Surrogate-model predictions

Q: What does estimated r2SCAN+rVV10 give for a film of cubic ScNiBi (100) on cubic GaSb (100)?
A: The ideal work of separation (W_sep) is 1.9 J/m^2.

Task: estimate the estimated r2SCAN+rVV10 result for a film of rhombohedral KDyS2 (0001) on tetragonal Ba2SnO4 (001).
Answer: ideal work of separation (W_sep) 0.4 J/m^2

Task: estimate the estimated r2SCAN+rVV10 result for Fm-3m SrCl2(111) on F-43m HfPdSn(110).
Answer: ideal work of separation (W_sep) 0.8 J/m^2

Task: estimate the estimated r2SCAN+rVV10 result for a film of cubic LaH2 (110) on CrB-type NiB (110).
Answer: ideal work of separation (W_sep) 2.8 J/m^2

Task: estimate the estimated r2SCAN+rVV10 result for Pbam Y4C5(100) on R3m GeTe(11-20) (remark: this method failed a lab check: work of separation).
Answer: ideal work of separation (W_sep) 1.3 J/m^2

Task: estimate the estimated r2SCAN+rVV10 result for Cmcm TiSi2(021) on Fm-3m Ac(110).
Answer: ideal work of separation (W_sep) 2.3 J/m^2

Task: estimate the estimated r2SCAN+rVV10 result for a film of tetragonal TaMoN (001) on marcasite-type CuSe2 (101).
Answer: ideal work of separation (W_sep) 1.5 J/m^2

Q: What does estimated r2SCAN+rVV10 give for a film of D03 Fe3Al (111) on hexagonal Pm (0001)?
A: The ideal work of separation (W_sep) is 3.1 J/m^2.

Q: What does estimated r2SCAN+rVV10 give for the RuB2 (210) (ruthenium diboride structure)–La (001) interface (remark: this method has passed no lab check, and failed one on pairs that react)?
A: The separation work is 3.1 J/m^2.

Task: estimate the estimated r2SCAN+rVV10 result for a film of tetragonal W2B (101) on cubic Ca (100).
Answer: ideal work of separation (W_sep) 2.3 J/m^2

Q: What does estimated r2SCAN+rVV10 give for the CeO2 (111) (fluorite structure)–Ga (010) interface (remark: this method failed a lab check: a work of adhesion's change between two substrates)?
A: The separation work is 1.6 J/m^2.

Q: What does estimated r2SCAN+rVV10 give for the PtSi (111) (MnP structure)–In (101) interface (remark: this method has passed no lab check, and failed one on pairs that react)?
A: The separation work is 1.7 J/m^2.